ML estimates for real and hypothetical materials (not first-principles results).

- SnRh2Ti in No. 123: ML-r2SCAN meta-GGA cohesive energy with spin-orbit coupling 5.2 eV/atom